Values estimated by a neural network

With ML-r2SCAN+rVV10 with HSE06 band edges, we obtain for D03 LaMg₃(111) on a hexagonal AgCoO₂(101̄0) substrate (remark: this method failed a lab check) a Schottky barrier to the conduction band of 1.00 eV.
Calculations on cubic LiZn(100) on a tetragonal AgInS₂(103) substrate, coincidence cell 3 with ML-r2SCAN+rVV10 with HSE06 band edges (remark: this method failed a lab check) yield a Schottky barrier to the conduction band of 0.04 eV.
With ML-r2SCAN+rVV10 with HSE06 band edges, we obtain for orthorhombic AuSn₄(010) on an orthorhombic AlGaN₂(100) [wurtzite (11-20)] substrate (remark: this method failed a lab check) a Schottky barrier to the conduction band of 1.87 eV.
With ML-r2SCAN+rVV10 with HSE06 band edges, we obtain for AlB2-type YSi₂(101̄0) on an orthorhombic BiVO₄(001) substrate (remark: this method failed a lab check) a Schottky barrier to the conduction band of 0.35 eV.
With ML-r2SCAN+rVV10 with HSE06 band edges, we obtain for D022 NbGa₃(001) on an orthorhombic SrCaSn(001) substrate (remark: this method failed a lab check) a Schottky barrier to the conduction band of 0.42 eV.
Calculations on tetragonal TiAlN₂(001) [rock salt (100)] on an orthorhombic KO(010) substrate with ML-r2SCAN+rVV10 with HSE06 band edges (remark: this method failed a lab check) yield a Schottky barrier to the conduction band of 1.00 eV.
Calculations on Fm-3m YSb(100) on I-42m Cu2CdGeSe4(001) with ML-r2SCAN+rVV10 with HSE06 band edges (remark: this method failed a lab check) yield a Schottky barrier to the conduction band of 0.11 eV.
Calculations on orthorhombic ZrSi(111) on an orthorhombic BaTiO₃(010) substrate with ML-r2SCAN+rVV10 with HSE06 band edges (remark: this method failed a lab check) yield a Schottky barrier to the conduction band of 0.13 eV.